Machine-learning estimates, not calculations

P63/mmc ZrNi3(10-10) on Cmcm AgCuS(100) by ML-predicted r2SCAN+rVV10 (remark: this method failed a lab check: work of separation) → interface separation energy 2.47 J/m2
α-Ga(001)/tetragonal WSi2(001) stack by ML-predicted r2SCAN+rVV10 → interface separation energy 1.91 J/m2
Cu3Au-type NbIr3(111)/cubic Co2MnGa(111) stack by ML-predicted r2SCAN+rVV10 → interface separation energy 5.03 J/m2
rhombohedral CuAlO2(01-12)/wurtzite-stannite Cu2ZnSiS4(010) stack by ML-predicted r2SCAN+rVV10 → interface separation energy 0.66 J/m2
cubic CsHgF3(100)/rhombohedral CdCl2(0001) stack by ML-predicted r2SCAN+rVV10 → interface separation energy 0.3 J/m2
rhombohedral Bi3Se4(0001)/HfO2(010) (Pbca) stack by ML-predicted r2SCAN+rVV10 (remark: this method failed a lab check: work of separation) → interface separation energy 0.68 J/m2
I4/mcm CuAl2(101) on Pnnm InS(010) by ML-predicted r2SCAN+rVV10 (remark: this method failed a lab check: work of separation) → interface separation energy 1.49 J/m2
P4/mbm YB4(001) on P43212 Y2Ge2O7(001) by ML-predicted r2SCAN+rVV10 (remark: this method failed a lab check: work of separation) → interface separation energy 2.53 J/m2
monoclinic TiO(001)/tetragonal Mo5Ge3(101) stack by ML-predicted r2SCAN+rVV10 → interface separation energy 2.71 J/m2
cubic La(100)/antifluorite Na2Te(111) stack by ML-predicted r2SCAN+rVV10 (remark: this method failed a lab check: work of separation) → interface separation energy 0.51 J/m2
Pm-3m VIr3(100) on I4/mmm Bi2O2Se(101) by ML-predicted r2SCAN+rVV10 (remark: this method failed a lab check: work of separation) → interface separation energy 2.63 J/m2
P63/mmc Nd(0001) on P-3m1 PtTe2(0001) by ML-predicted r2SCAN+rVV10 → interface separation energy 1.83 J/m2
CsCl-type TiRe(100)/hexagonal YB2(11-20) stack by ML-predicted r2SCAN+rVV10 → interface separation energy 4.55 J/m2
B2 TmTl(110)/fcc Cu(110) stack by ML-predicted r2SCAN+rVV10 → interface separation energy 2.88 J/m2
tetragonal HfSiS(001)/hexagonal MnSb(10-10) stack by ML-predicted r2SCAN+rVV10 → interface separation energy 0.32 J/m2
cubic Laves phase ZrW2(100)/tetragonal WSi2(110) stack by ML-predicted r2SCAN+rVV10 → interface separation energy 4.35 J/m2
tetragonal Ba2Nb5O9(001)/hexagonal MoC(10-10) stack by ML-predicted r2SCAN+rVV10 → interface separation energy 3.11 J/m2
tetragonal FeNi(001)/CrVO4-type InVO4(011) stack by ML-predicted r2SCAN+rVV10 (remark: this method failed a lab check: work of separation) → interface separation energy 1.94 J/m2
hexagonal Ru(10-11)/TiSi2(001) (Fddd) stack by ML-predicted r2SCAN+rVV10 → interface separation energy 5.39 J/m2
P63/mmc Ti3SiC2(0001) on Imma BaPbO3(110) by ML-predicted r2SCAN+rVV10 (remark: this method failed a lab check: work of separation) → interface separation energy 4.79 J/m2
cubic NiAl(110)/hexagonal close-packed Os(10-11) stack by ML-predicted r2SCAN+rVV10 → interface separation energy 4.65 J/m2
P63mc MoN(11-20) on I4/mmm NbPd3(112) by ML-predicted r2SCAN+rVV10 → interface separation energy 4.05 J/m2
orthorhombic IrSi(010)/trigonal CaCd2Sb2(0001) stack by ML-predicted r2SCAN+rVV10 (remark: this method failed a lab check: work of separation) → interface separation energy 1.39 J/m2
B2 SmRh(111)/monoclinic YTaO4(001) stack by ML-predicted r2SCAN+rVV10 (remark: this method failed a lab check: work of separation) → interface separation energy 1.65 J/m2
I4/mmm TiAl3(001) on P63/mmc NiSb(10-11) by ML-predicted r2SCAN+rVV10 → interface separation energy 3.12 J/m2
hexagonal NiAs(10-10)/rutile-type IrO2(100) stack by ML-predicted r2SCAN+rVV10 → interface separation energy 1.91 J/m2
C2/m Nb6C5(021) on P212121 BaSiO3(001) by ML-predicted r2SCAN+rVV10 (remark: this method failed a lab check: work of separation) → interface separation energy 1.56 J/m2
α-Al(111)/hexagonal YCu5(11-21) stack by ML-predicted r2SCAN+rVV10 → interface separation energy 2.9 J/m2
cubic V3Ge(111)/hexagonal Mg(0001) stack by ML-predicted r2SCAN+rVV10 → interface separation energy 2.32 J/m2
cubic GeTe(100)/tetragonal MgF2(100) stack by ML-predicted r2SCAN+rVV10 → interface separation energy 0.23 J/m2
tetragonal Fe2B(101)/monoclinic TaS3(10-1) stack by ML-predicted r2SCAN+rVV10 → interface separation energy 1.45 J/m2
rhombohedral Bi4Se3(0001)/monoclinic BeP2(110) stack by ML-predicted r2SCAN+rVV10 (remark: this method failed a lab check: work of separation) → interface separation energy 0.34 J/m2